ML-hybrid DFT (HSE06) gives O vacancy in SmSbO4 (P21/c) (remark: further charges may be stable; 4f levels left out) a transition level above valence band (0/-1) of 4.06 eV. ML-DD-RSH-CAM predicts that interstitial H in Zr3SiO8 (I-42m) (remark: further charges may be stable) has a transition level above valence band (0/-1) of 5.32 eV. ML-hybrid DFT (HSE06) predicts that substitutional Cr on the Nb site (Cr_Nb) in Sr2GaNbO6 (No. 87) (remark: further charges may be stable) has a transition level above valence band (0/-1) of 1.44 eV. ML-hybrid DFT (HSE06) predicts that C on S's site in Al2GeS (Pna21) (remark: further charges may be stable) has a transition level above valence band (0/-1) of 0.23 eV. ML-r2SCAN with HSE06 band edges predicts that substitutional Ge on the Sb site (Ge_Sb) in ZnSb (zinc monoantimonide) (No. 61) (remark: further charges may be stable) has a transition level above valence band (0/-1) of 0.00 eV. ML-hybrid DFT (HSE06) predicts that a H antisite on the Se site (H_Se) in BeSeO3·H2O (No. 19) (remark: further charges may be stable) has a transition level above valence band (0/-1) of 2.57 eV. ML-r2SCAN with HSE06 band edges predicts that Al on Ga's site in Ca3Ga2P4 (C2/c) (remark: further charges may be stable) has a transition level above valence band (0/-1) of 1.76 eV. ML-DD-RSH-CAM gives Si on V's site in Sc2VAsO8 (P3) (remark: further charges may be stable) a transition level above valence band (0/-1) of 2.04 eV. ML-r2SCAN with HSE06 band edges predicts that substitutional N on the Se site (N_Se) in Li2SiSeS2 (No. 44) (remark: further charges may be stable) has a transition level above valence band (0/-1) of 1.07 eV. ML-r2SCAN with HSE06 band edges predicts that the O vacancy (V_O) in Sc2Hf5O13 (No. 146) (remark: further charges may be stable) has a transition level above valence band (0/-1) of 5.02 eV. ML-r2SCAN with HSE06 band edges gives substitutional C on the P site (C_P) in HgPbP14 (No. 62) (remark: further charges may be stable) a transition level above valence band (0/-1) of 0.62 eV. ML-hybrid DFT (HSE06) predicts that substitutional Al on the Si site (Al_Si) in Be2GeSiP4 (No. 82) (remark: further charges may be stable) has a transition level above valence band (0/-1) of 0.05 eV. ML-r2SCAN+rVV10 with HSE06 band edges predicts that Se vacancy in Mg2Cd4TeSe4S (P1) (remark: further charges may be stable) has a transition level above valence band (0/-1) of 2.25 eV. ML-r2SCAN with HSE06 band edges predicts that substitutional Ti on the vanadium site (Ti_V) in Li7VO6 (No. 146) (remark: further charges may be stable) has a transition level above valence band (0/-1) of 1.33 eV. ML-r2SCAN with HSE06 band edges predicts that the Si vacancy (V_Si) in Si5Se6S4 (No. 82) (remark: further charges may be stable) has a transition level above valence band (0/-1) of 1.90 eV. ML-DFT (r2SCAN) gives substitutional O on the P site (O_P) in GaP (gallium phosphide) (No. 216) (remark: further charges may be stable) a transition level above valence band (0/-1) of 1.54 eV. ML-r2SCAN with HSE06 band edges gives substitutional Al on the O site (Al_O) in SrMgB2O5 (No. 14) (remark: further charges may be stable) a transition level above valence band (0/-1) of 4.24 eV. ML-DD-RSH-CAM gives substitutional P on the S site (P_S) in CuAlSeS (No. 24) (remark: further charges may be stable) a transition level above valence band (0/-1) of 1.54 eV. ML-r2SCAN with HSE06 band edges predicts that substitutional Sb on the Te site (Sb_Te) in Tb3AgSnTe7 (No. 173) (remark: further charges may be stable; 4f levels left out) has a transition level above valence band (0/-1) of 0.31 eV. ML-hybrid DFT (HSE06) gives Mo vacancy in CaHf3Zn15Mo18S40 (P-1) (remark: further charges may be stable) a transition level above valence band (0/-1) of 0.66 eV. ML-r2SCAN+rVV10 with HSE06 band edges gives the O vacancy (V_O) in SeBr2O6 (No. 15) (remark: further charges may be stable) a transition level above valence band (0/-1) of 2.40 eV. ML-r2SCAN with HSE06 band edges predicts that substitutional N on the Te site (N_Te) in Ba4Nb2TeO12 (No. 160) (remark: further charges may be stable) has a transition level above valence band (0/-1) of 1.61 eV. ML-r2SCAN+rVV10 with HSE06 band edges gives substitutional Li on the Cd site (Li_Cd) in Cd2SeS (No. 156) (remark: further charges may be stable) a transition level above valence band (0/-1) of 0.12 eV. ML-DD-RSH-CAM gives the F vacancy (V_F) in SbCNS3F6 (No. 2) (remark: further charges may be stable) a transition level above valence band (0/-1) of 3.36 eV. ML-hybrid DFT (HSE06) predicts that Au vacancy in AuMg2GaSe4 (I-42m) (remark: further charges may be stable) has a transition level above valence band (0/-1) of 0.20 eV. ML-DD-RSH-CAM gives N vacancy in ZnInGeN3 (P61) (remark: further charges may be stable) a transition level above valence band (0/-1) of 2.59 eV. ML-hybrid DFT (HSE06) gives a Gd antisite on the K site (Gd_K) in KNaGdScTe3S7 (No. 14) (remark: further charges may be stable) a transition level above valence band (0/-1) of 1.62 eV. ML-r2SCAN with HSE06 band edges gives substitutional Al on the Ti site (Al_Ti) in CaTi2O5 (No. 55) (remark: further charges may be stable) a transition level above valence band (0/-1) of 1.05 eV. ML-r2SCAN with HSE06 band edges gives the O vacancy (V_O) in ErBO2Se (No. 36) (remark: further charges may be stable; 4f levels left out) a transition level above valence band (0/-1) of 3.17 eV. ML-hybrid DFT (HSE06) predicts that a Li antisite on the Ho site (Li_Ho) in Li3HoAs2 (No. 164) (remark: further charges may be stable; 4f levels left out) has a transition level above valence band (0/-1) of 0.00 eV. ML-hybrid DFT (HSE06) predicts that the Ca vacancy (V_Ca) in SrCa4S5 (No. 12) (remark: further charges may be stable) has a transition level above valence band (0/-1) of 0.69 eV.